Surrogate-model predictions for known or invented materials.

## rhombohedral Pb<sub>2</sub>SbI in R-3m, no. 166, Ni interstitial defect
an ML model of the study of a defect (r2SCAN+rVV10, against HSE06's band edges) results
remark: further charges may be stable
energy of formation of the defect with the Fermi energy at the gap centre, in the growth limit that favours it: 1.4 eV

## orthorhombic HgCd<sub>3</sub>Se<sub>4</sub> in Pmn2<sub>1</sub>, no. 31, H dopant on a Se site, optimal growth conditions for forming the defect
ML-r2SCAN+rVV10 with HSE06 band edges results
remark: further charges may be stable
formation energy ΔE<sub>f</sub> with the Fermi level at the center of the bandgap: 1.5 eV

## orthorhombic Zn<sub>3</sub>MgS<sub>4</sub> in Pmn2<sub>1</sub>, no. 31, S-site vacancy, optimal growth conditions for forming the defect
ML-r2SCAN with HSE06 band edges results
remark: further charges may be stable
formation energy ΔE<sub>f</sub> with the Fermi level at the center of the bandgap: 2.2 eV

## tetragonal BaLa<sub>2</sub>ZnS<sub>5</sub> in I4/mcm, no. 140, Nb dopant on a Zn site, optimal growth conditions for forming the defect
ML-r2SCAN with HSE06 band edges results
remark: further charges may be stable
formation energy ΔE<sub>f</sub> with the Fermi level at the center of the bandgap: 0.7 eV